Estimates from a network trained on simulations for known or invented materials (not first-principles results):

Calculations on GeSn2SiO6 in R3m with ML-HSE yield an electronic contribution to the dielectric constant of 4.2. With ML-r²SCAN, we obtain for Sn2CdSi2O7 in R-3 an estimated bandgap of 2.9 eV. With ML-BEEF-vdW, on RPBE's structures, we obtain for the Ga41CuNi18Na (001) surface in P1 an energy of adsorption Ead of hydrogen at the BEEF-vdW level of -0.1 eV. With an ML model of a dielectric-dependent hybrid + spin-orbit coupling, we obtain for BaSn0.25Ti0.75O3/K0.5Na0.5TaO3 on PbZr0.75Sn0.25O3(001) (remark: this method failed a lab check) a valence band offset ΔEv (positive if lower in K0.5Na0.5TaO3) of 0.0 eV. With ML-HSE, we obtain for amorphous As oxynitride with 31% N (remark: a learned potential made the glass) an estimated Eg including tail states of 3.2 eV. With ML-r²SCAN, we obtain for CaAg2Au9 in R-3m an estimated bandgap of 0.0 eV. Calculations on the Zr6AsS2 (001) surface in Pnnm with ML-r²SCAN yield a N adsorption energy (r2SCAN) of -3.1 eV. Calculations on a neutral Pb vacancy in Cs2PbTe2 in P-1 (Pb-rich) with ML-r²SCAN yield a defect formation energy of 1.8 eV. Calculations on the (010) surface of Mo2Al3B2 in Cmmm with ML-LDA yield a WF of 3.7 eV. Calculations on a V_Ag center in SrZnAuAgTe4 in I-4 (optimal growth conditions for forming the defect) with ML-r2SCAN+rVV10 with HSE06 band edges (remark: further charges may be stable) yield a defect formation energy at mid-gap of 0.1 eV. Calculations on Gd3Ir7Hf4 in R-3m with ML-r²SCAN yield a compression modulus of 175 GPa. With ML-r2SCAN+rVV10 with HSE06 band edges, we obtain for P-3m1 CaCd2As2(0001) on Fd-3m C(111) a valence band offset ΔEv (positive if lower in C) of 0.9 eV. Calculations on amorphous Si67Al33 oxynitride with 7% N with an ML model of a learned potential yield a mass density (ρ) of 2.4 g/cm³. With ML-r2SCAN+rVV10, we obtain for Pmmn Cu3Al(100) on P-6m2 NbN(10-10) (remark: this method failed a lab check) a work of separation (WoS) of 2.1 J/m². With ML-HSE, we obtain for interstitial Bi in BiGaTeO6 in P321 (remark: further charges may be stable) a (+1/0) donor level above the valence band of 2.7 eV. Calculations on the Sn2U5 (10-17) surface in R-3m with ML-r²SCAN yield a WF of 3.5 eV.